Estimates for ideal, clean interfaces

| crystal | theory | work of separation [J/m²] |
|---|---|---|
| antiperovskite Sr3BiN (110)/cubic Xe (110) interface | estimated r2SCAN+rVV10 | 0.2 |